Surrogate-model predictions

monoclinic HfO2, P on the Hf sublattice directly beside a single Zr atom replacing Hf by surrogate HSE06 (remark: shallow levels aren't counted) → ε(-1/-3) above the valence band maximum 5.04 eV